This document contains no calculations or measurements, only machine-learned estimates of what each named method would give. Some random noise has been added.

The neutral complex binding energy for GeO2 (P3121) containing a single Cu interstitial and the Mn_Ge substitutional defect as nearest neighbours, according to surrogate HSE06, is 4.0 eV.
For Pt(001)/Hf-ended SrHfO3(010) (orthorhombic perovskite structure) with 12.0 atoms of Cl per square nanometre between film and substrate (remark: not checked against measurements), surrogate r2SCAN gives the relaxed film-substrate work of separation as 0.5 J/m².
The surrogate r2SCAN+rVV10 value of the interfacial work of separation for a film of Cr(110) on VSi-ended V3Si(001) (A15 structure) with 3.1 B atoms per square nanometre at the interface (remark: this method has passed no lab check, and failed one on pairs that react) is about 4.55 J/m².
Entry for RuAl(110) deposited over 0.50 ML of C on rock salt-type VC(110) (remark: not checked against measurements): surrogate r2SCAN interfacial work of separation (both surfaces relaxed, impurity retained by the one that binds it more strongly) = about 3.4 J/m2.
For a system consisting of a single B atom replacing Si sitting between the Ga film and the Si(110) surface (remark: an idealized interface), the surrogate r2SCAN interfacial dopant segregation energy is -0.7 eV.
With surrogate r2SCAN, the dopant segregation energy (best interface site relative to the semiconductor interior, negative if the interface is preferred) for a single F interstitial at the plane of contact between Pt3In and Si(001) (remark: an idealized interface) is about -1.57 eV.
The surrogate r2SCAN+rVV10 prediction for the work of separation (relaxed, with the impurity staying on whichever surface gives the lower energy) of the Pt(111)/B-ended ReB2(0001) (rhenium diboride structure) stack with 7.9e14 atoms/cm² of Cl between the layers (remark: this method has passed no lab check, and failed one on pairs that react) is 0.5 J/m2.
System: monolayer WSe2 containing an extra Na atom on the monolayer and Zn substituting for W as nearest neighbours; functional: surrogate HSE06; pair binding energy (neutral charge states, negative if unbound): 2.15 eV.
Evaluating the pair binding energy for a complex of a single P atom replacing Ge and a single Pd interstitial at nearest-neighbour separation in SiGe (remark: all defects neutral) with surrogate HSE06 gives 1.0 eV.
